* monoclinic CrPSe2Te2 (C2/m): ML-r2SCAN+rVV10 predicted V(∂Eg^dir/∂V) 1.16 eV
* monoclinic Sn3Mn2O8 (C2/m): ML-r2SCAN meta-GGA predicted V(∂Eg^dir/∂V) -0.84 eV